Estimated by a model fitted to DFT

estimated r2SCAN+rVV10 gives hexagonal MoP(10-10)/hexagonal NdGa2(0001) a work of separation of 2.99 J/m². estimated r2SCAN+rVV10 gives cubic SrTl(111)/body-centered cubic Na(110) a work of separation of 0.85 J/m². estimated r2SCAN+rVV10 predicts that monoclinic CuAl(001)/hexagonal InN(10-10) (remark: this method failed a lab check: work of separation) has a work of separation of 2.28 J/m². estimated r2SCAN+rVV10 gives cubic LaPb3(100)/hexagonal Cr2AlC(0001) a work of separation of 2.89 J/m². estimated r2SCAN+rVV10 gives R-3m B6As(10-11) on F-43m TiPtSn(110) a work of separation of 2.55 J/m². estimated r2SCAN+rVV10 gives a film of Ce(111) on NbSi2(0001) (remark: this method has passed no lab check, and failed one on pairs that react) a work of separation of 3.1 J/m². estimated r2SCAN+rVV10 predicts that trigonal TiSe2(0001)/hexagonal NbB2(0001) has a work of separation of 2.54 J/m². estimated r2SCAN+rVV10 predicts that body-centered cubic W(111)/orthorhombic NbB(001) has a work of separation of 5.02 J/m².